Surrogate-model predictions

{"compound": "rutile GeO2", "system": "substitutional Sb on the Ge site and S at a site normally held by O side by side", "method": "estimated HSE06", "pair binding energy (S_O(0) + Sb_Ge(+1) → S_O–Sb_Ge(+1)) [eV]": -0.05}
{"compound": "hafnon, HfSiO4", "system": "Sn on Hf's site next to interstitial Ni", "method": "ML-HSE06", "reaction energy gain for Sn_Hf(0) + Ni_i(+1) → Sn_Hf–Ni_i(+1) [eV]": 0.28}
{"compound": "fluorite CeO2", "system": "substitutional Mn on the Ce sublattice next to a Ce vacancy", "method": "ML-estimated HSE06", "pair binding energy (Mn_Ce(-2) + v_Ce(-4) → Mn_Ce–v_Ce(-6)) [eV]": -0.73}
{"compound": "zinc-blende SiGe", "space_group": "F-43m", "system": "first-neighbour pair formed by Fe at a site normally held by Ge and B occupying one Ge site, an ordered alloy", "method": "ML-HSE06", "binding energy (positive if they attract) (B_Ge(-1) + Fe_Ge(0) → B_Ge–Fe_Ge(-1)) [eV]": 0.05}
{"compound": "rutile SnO2", "space_group": "P42/mnm", "system": "antimony substituting for tin beside phosphorus at an oxygen site", "method": "estimated HSE06", "remark": "shallow levels aren't counted", "ε(+6/+4) referenced to the valence band edge [eV]": 0.98}
{"compound": "rock-salt MgO", "system": "Sr on Mg's site next to a vacancy of Mg", "method": "ML-HSE06", "complex binding energy with E_F at mid-gap [eV]": 0.45}
{"compound": "Hf0.5Zr0.5O2 in hafnia's polar orthorhombic form, with Hf and Zr in alternate (001) planes", "system": "Lu on the Hf site next to a vacant Zr site", "method": "ML-HSE06", "stabilization energy of the pair in Lu_Hf(-1) + v_Zr(-1) → Lu_Hf–v_Zr(-2) [eV]": 0.13}
{"compound": "tetragonal SrTiO3", "system": "vacancy-assisted F on O sites (with V_O) in the +3 charge state", "method": "estimated r2SCAN", "migration energy [eV]": 0.88}
{"compound": "zinc-blende GaAs", "space_group": "F-43m", "system": "Si_Ga substitution beside Sc in place of one Ga atom", "method": "ML-estimated HSE06", "binding energy of the +1 complex [eV]": 0.03}
{"compound": "monoclinic Ga2O3", "system": "missing Ga atom next to the vanadium interstitial", "method": "ML-hybrid DFT (HSE06)", "remark": "shallow levels aren't counted", "(+2/+1) double donor level above the valence band [eV]": 1.38}
{"compound": "4H-SiC", "space_group": "P63mc", "system": "P_C-Cu_i pair", "method": "ML-HSE06", "remark": "shallow levels aren't counted", "CBM-referenced depth of ε(+2/0) [eV]": 1.01}
{"compound": "α-Al2O3", "space_group": "R-3c", "system": "Co interstitial and Cl substituting for O on neighbouring sites", "method": "ML-predicted HSE06", "binding energy (positive if they attract) (Fermi level at the conduction band's bottom) [eV]": 0.87}
{"compound": "GaSb", "space_group": "F-43m", "system": "migration of interstitial boron, zinc-blende, charge -1", "method": "surrogate r2SCAN", "migration enthalpy [eV]": 0.71}
{"compound": "diamond (C)", "system": "carbon vacancy beside a Ge_C substitution", "method": "ML-HSE06", "remark": "shallow levels aren't counted", "CBM-referenced depth of ε(+1/0) [eV]": 5}
{"compound": "diamond cubic Si", "space_group": "Fd-3m", "system": "Pd on Si's site next to interstitial C", "method": "ML-predicted HSE06", "binding energy (positive if they attract) (Pd_Si(-1) + C_i(0) → Pd_Si–C_i(-1)) [eV]": 1.71}
{"compound": "polar orthorhombic HfO2", "system": "first-neighbour pair formed by a single Lu atom replacing Hf and a single W atom replacing Hf", "method": "ML-estimated HSE06", "remark": "shallow levels aren't counted", "transition level above valence band (0/-1) [eV]": 3.67}
{"compound": "zinc-blende BAs", "system": "Li on B's site next to N on As's site", "method": "ML-estimated HSE06", "binding energy when E_F lies at the valence band's top [eV]": 1.6}
{"compound": "2H-AlN", "system": "yttrium atom occupying an aluminum site next to a chromium atom at an interstitial site", "method": "surrogate HSE06", "remark": "shallow levels aren't counted", "ε(0/-1) referenced to the valence band edge [eV]": 5.21}
{"compound": "CdTe", "space_group": "F-43m", "system": "Ge_Cd with a neighbouring V_Cd carrying total charge 0, zinc-blende", "method": "ML-predicted HSE06", "migration barrier [eV]": 1.82}
{"compound": "crystalline InGaZnO4, with Ga and Zn ordered in rows", "system": "Zn vacancy beside Hf in place of one Ga atom", "method": "ML-predicted HSE06", "binding energy of the -1 complex [eV]": 1.01}
{"compound": "bixbyite In2O3", "space_group": "Ia-3", "system": "Cl_O-N_O complex", "method": "ML-estimated HSE06", "remark": "shallow levels aren't counted", "transition level above valence band (+1/0) [eV]": 1.4}
{"compound": "CuAu-I ordered InGaAs2", "space_group": "P-4m2", "system": "1NN complex of P substituting for In with substitutional Sn on the Ga site, an ordered alloy", "method": "estimated HSE06", "defect-pair binding energy for P_In(+1) + Sn_Ga(+1) → P_In–Sn_Ga(+2) [eV]": -0.16}
{"compound": "wurtzite GaN", "system": "complex of an interstitial vanadium atom and F replacing N", "method": "ML-estimated HSE06", "pairing energy (positive = bound) for (F_{N}–vanadiumᵢ)²⁺ from F_{N}⁺ + vanadiumᵢ⁺ [eV]": 0.52}
{"compound": "bulk hexagonal BN", "system": "V_N defect with N at a site normally held by B as its nearest neighbour", "method": "ML-predicted HSE06", "remark": "shallow levels aren't counted", "0/-1 transition level relative to the CBM (downward) [eV]": 1.58}